# Surrogate-model predictions for possibly hypothetical materials (not simulated directly)

When a (112)-oriented surface of strontium lanthanum oxide Sr₂₉La₂O₃₂ in No. 139 is calculated with ML-r2SCAN, the surface energy σ is 0.95 J m-2.
When the (10-11) surface of Fe6Al2B in P-62m is calculated with ML-r2SCAN, the surface energy σ is 2.20 J m-2.